Values estimated by a neural network for known or invented materials (not calculations):

Formula  Symmetry  Method  Estimated hydrostatic deformation potential of the lowest direct gap (dE/d ln V) [eV]
AgCu3Se2  R-3m  ML-r²SCAN+rVV10  1.27
trigonal Cu$_{2}$OsIrO$_{4}$ (copper osmium iridium oxide)  P-3m1  ML-r²SCAN+U  -0.57